Estimates, from a fitted model

For each compound: ML-estimated highest zone-centre phonon frequency [cm-1]; ML-estimated formation enthalpy [eV/atom]; ML-estimated melting point T_m [K]
As3 C2 Gd2, 940, -0.52, 1400
Fe2.56Ti0.44O4, 700, -1.94, 1700
Fe1 O7 Re1 V1, 1000, -1.87, 1200
C2 Ge2 Pt1, 940, 0.18, 1300
Si11 Zr8 [Imm2, #44], 430, -0.84, 2200
Cd1 O6 Os1 Sr2, 750, -2.11, 1700
AgSe2Cl, 260, -0.27, 570
H9 Re1 Sr1, 2100, -0.22, 670
Cd1 Si2, 390, 0.10, 920
Ba4 P2 Te1, 250, -1.40, 1600
C1 Li6 O17 Si6, 1300, -2.83, 1200
I1 Pb1 Se2, 210, -0.32, 780
As6 Cd3 Mo1 Y2, 270, -0.63, 1400
Ce2 Mn1 Si2, 360, -0.69, 1600
Ga1 Ge1 Ho1, 240, -0.69, 1400
C2 Na1 Pd1 Rb1, 1900, -0.04, 1100
Br1 Cl4 Na1, 390, -0.74, 310
As1 Se1 Tb1 Zn1, 230, -1.28, 1700
Hf3 K2 Nd2 O10, 750, -3.53, 2400
CdBr, 180, -0.80, 700
Ga2 Gd1 Pt2, 230, -0.96, 1600
Cu2 Ge2 Lu1, 290, -0.48, 1400
Fe₁.₇₁Co₀.₀₉Mg₀.₄Ga₀.₈O₄, 710, -2.01, 1800
Cd1 Ge1 Yb1, 200, -0.56, 1300
F3 O2 Sb2, 720, -2.03, 750
Na4BeSb2, 610, -0.39, 950
Ga₀.₉₅In₀.₀₅CrS₃, 430, -0.91, 1400
La2 Lu1 Na3 O6, 530, -3.00, 2000
Al₀.₁₅P₂Ga₂.₈₅Sb, 390, -0.40, 1200
O1 Pr2 S2, 420, -2.96, 1900
MoC3SO9, 1800, -1.36, 540
Cl1 H2 Li1 O5, 2900, -0.82, 450